Properties predicted by machine learning for materials that may not exist.

With ML-r2SCAN+rVV10, we obtain for ScAl₃(110) (Pm3̄m) grown on Cu(111) (Fm3̄m) (remark: this method failed a lab check) a work of separation of 2.92 J/m2.
With ML-r²SCAN, we obtain for Bi₂Te₃ [P3̄c1] an electronic dielectric permittivity ε_el (r2SCAN meta-GGA) of 22.0.
Calculations on Al₂V₄CN [P3̄m1] with ML-r²SCAN yield a plasma frequency of 3.53 eV.
Calculations on HfH2 on SiGe(110) with ML-r2SCAN with HSE06 band edges (remark: this method failed a lab check) yield an n-type SBH of 0.58 eV.
Calculations on amorphous Sc0.7Nd0.3O1.5 on 4H-SiC with ML-r2SCAN with hybrid band edges (remark: a learned potential made the glass; this method failed a lab check; 4f levels left out) yield a conduction-band offset ΔE_c (insulator relative to the semiconductor) of 0.36 eV.
With ML-r²SCAN, we obtain for Cr₄CuB₂MoO₁₉ [P1̄] (temperature: 300 K) an isotopically pure κ_ph of 1.55 W/(m·K).
With ML-BEEF-vdW, on RPBE's structures, we obtain for a (103)-oriented surface of Ti₃CTe₂ [Immm] an E_ads(O) from BEEF-vdW of -1.36 eV.
With ML-r²SCAN, we obtain for AlP(001) covered by Ta₅Si₃ an energy per unit interface area of 1.54 J/m2.